compound & space group & theory & interband ε2 (0.75 eV) \\
\hline
orthorhombic Yb$_{2}$CeIr$_{4}$Pd$_{2}$ & Pmna, no. 53 & ML-r2SCAN & 60 \\
orthorhombic SrSc$_{5}$Ge$_{2}$ & Immm, no. 71 & ML-r2SCAN & 27.7 \\
orthorhombic Pd$_{5}$Ba$_{6}$Bi & Immm, no. 71 & ML-r2SCAN & 13.3 \\
rhombohedral CaMnIn$_{4}$O$_{8}$ & R3m, no. 160 & ML-r2SCAN+U & 0.381 \\
tetragonal IrAl$_{4}$Ge & I4$_{1}$/amd, no. 141 & ML-r2SCAN & 23.7 \\
orthorhombic Y$_{6}$RuAg$_{5}$ & Cmmm, no. 65 & ML-r2SCAN & 36.7 \\
tetragonal CoNi$_{4}$Be & P4/mmm, no. 123 & ML-r2SCAN & 58 \\
Ba6Sr3Ca3Zn8 & Amm2 & ML-r2SCAN & 46.5 \\